These calculated values have been blurred a little, so none is exact

- wurtzite GaN (P63mc), Zn-on-Ga substitution with a single C atom replacing Ga as its nearest neighbour: approximate HSE06 location of ε(+1/0) above the valence band edge 0.87 eV
- α-Al2O3, Y_Al substitution paired with an Y_Al substitution: approximate HSE06 ε(+2/+1) referenced to the valence band edge 0.06 eV
- monoclinic ZrO2, Zr vacancy paired with the Si-on-Zr substitution at nearest-neighbour distance: approximate HSE06 (remark: the host may rearrange around Si_Zr–v_Zr(0); Si_Zr–v_Zr(-4) may not be converged) ε(0/-4) − E_V 1.69 eV